Estimates, from a fitted model

For each compound: ML-estimated band gap [eV]; ML-estimated atomic volume [Å³]; ML-estimated formation enthalpy [eV/atom]
Li2Se3Zn2 | 3.0 20.6 -1.09
Cd0.98Mg0.02SF0.06 | 2.5 24.3 -0.82
MnIn2(SN)2 | 1.3 17.45 -0.42
SrSb2TeS5 | 1.6 26.4 -0.68
MnGa6Pb5S15 | 2.1 23.8 -0.76
Ba0.9Zn0.1F2 | 9.2 18.11 -4.03
Zn2Cu10Sb3.94Bi0.06S13 | 1.4 19.41 -0.38
BaTl6Ag4Sn6S18 | 1.9 25.9 -0.54
CsPbI0.32Br2.68 | 2.3 39.4 -1.38
Na2LiAsO4 | 5.2 12.57 -2.06
NaCaP | 1.9 23.4 -1.01
Cs2TiCl5.51Br0.49 | 2.2 29.9 -2.08
Cd0.2Ga0.7Sb0.8Te0.3 | 0.69 30.0 -0.25
Pr3CrO6Cl3 | 2.1 16.68 -2.96
Ce0.6Tl1.4O3 (#12) | 2.2 14.75 -1.83
Ga0.91In0.09N | 2.9 11.83 -0.65
BaMgSiSe4 | 3.3 28.0 -1.43
CdIn1.9Ga0.1S4 | 2.4 22.6 -0.80
Ca2Mn2.76Mg0.24O8 | 1.6 11.20 -2.49
DyK2Cu3Te4 | 1.2 27.3 -0.86
Cd2S3Zn | 2.7 23.2 -0.85
RbInTe2 | 1.9 36.9 -0.81
Mg0.25Ba0.75Se3 | 1.7 28.0 -1.10
Ga1.99Cu0.01O3 | 4.8 10.40 -2.26